film of rhombohedral RbDyS2(10-14) on kesterite Cu2ZnSnS4(100) by ML-r2SCAN+rVV10 with HSE06 band edges (remark: 4f levels left out) → valence offset (film less substrate) 0.0 eV
I4/mmm Sr2TiO4(001) on F-43m AlAs(100) by ML-r2SCAN+rVV10 with HSE06 band edges → valence offset (film less substrate) -3.0 eV
film of tetragonal ZnSiAs2(110) on hexagonal GaN(10-10) by ML-r2SCAN+rVV10 with HSE06 band edges → valence offset (film less substrate) 1.6 eV
film of cubic ScN(100) on trirutile MgSb2O6(001), fit 3 by ML-r2SCAN+rVV10 with HSE06 band edges → valence offset (film less substrate) 2.0 eV
film of hexagonal AlN(11-20) on orthorhombic GeSe(100) by ML-r2SCAN+rVV10 with HSE06 band edges → valence offset (film less substrate) -2.0 eV
film of rhombohedral Cs2O(0001) on tetragonal Rb2CaH4(001) by ML-r2SCAN+rVV10 with HSE06 band edges → valence offset (film less substrate) 2.5 eV
film of tetragonal BaCu2O2(101) on scheelite-type SrZnF4(001) by ML-r2SCAN+rVV10 with HSE06 band edges → valence offset (film less substrate) 5.1 eV
film of orthorhombic RuP2(010) on tetragonal CuGaS2(101) by ML-r2SCAN+rVV10 with HSE06 band edges → valence offset (film less substrate) -0.2 eV
film of monoclinic MgWO4(010) on cubic Y2O3(110) by ML-r2SCAN+rVV10 with HSE06 band edges → valence offset (film less substrate) -0.9 eV
film of cubic Si(100) on apatite Ca5P3O12F(11-20) by ML-r2SCAN+rVV10 with HSE06 band edges → valence offset (film less substrate) 3.9 eV
film of rock-salt LiF(100) on cubic GaSb(110) by ML-r2SCAN+rVV10 with HSE06 band edges → valence offset (film less substrate) -5.1 eV
film of cubic CaO(100) on orthorhombic BeSiN2(010) by ML-r2SCAN+rVV10 with HSE06 band edges → valence offset (film less substrate) -1.0 eV
film of rhombohedral SrCN2(01-12) on cubic PbTiO3(100) by ML-r2SCAN+rVV10 with HSE06 band edges → valence offset (film less substrate) 0.2 eV
film of tetragonal LaCuOSe(100) on cubic BaSnO3(100), fit 2 by ML-r2SCAN+rVV10 with HSE06 band edges → valence offset (film less substrate) 2.4 eV
R-3m KNdTe2(10-14) on P-3m1 SrMg2As2(0001), fit 2 by ML-r2SCAN+rVV10 with HSE06 band edges (remark: 4f levels left out) → valence offset (film less substrate) -0.4 eV
R-3 CaPtF6(01-12) on F-43m GaSb(110) by ML-r2SCAN+rVV10 with HSE06 band edges → valence offset (film less substrate) -4.2 eV
film of TiO2(100) (P4_2/mnm) on rhombohedral Ga2O3(0001) by ML-r2SCAN+rVV10 with HSE06 band edges → valence offset (film less substrate) -0.8 eV
film of orthorhombic Si2N2O(100) on cubic SiGe(110) by ML-r2SCAN+rVV10 with HSE06 band edges → valence offset (film less substrate) -2.8 eV
film of hexagonal Li3P(0001) on trigonal Pd3P2S8(0001), fit 2 by ML-r2SCAN+rVV10 with HSE06 band edges → valence offset (film less substrate) 1.9 eV
film of rock-salt NaH(100) on SiO2(001) (I-42d) by ML-r2SCAN+rVV10 with HSE06 band edges → valence offset (film less substrate) 3.8 eV
film of tetragonal Cs2HgO2(001) on trigonal ZrS2(0001) by ML-r2SCAN+rVV10 with HSE06 band edges → valence offset (film less substrate) 0.7 eV
P63mc CdS(0001)A on Ia-3 Gd2O3(110) by ML-r2SCAN+rVV10 with HSE06 band edges (remark: 4f levels left out) → valence offset (film less substrate) 0.9 eV
film of zircon-type YVO4(100) on tetragonal HfO2(001) by ML-r2SCAN+rVV10 with HSE06 band edges → valence offset (film less substrate) -0.1 eV
film of trigonal CaMg2N2(0001) on trigonal HfS2(0001) by ML-r2SCAN+rVV10 with HSE06 band edges → valence offset (film less substrate) 1.2 eV